Output of a DFT surrogate for real and hypothetical materials (not simulated directly):

We ran ML-r2SCAN on orthorhombic Ag<sub>3</sub>Sn (Pmm2, #25) and found that its ħω_p is 7.11 eV.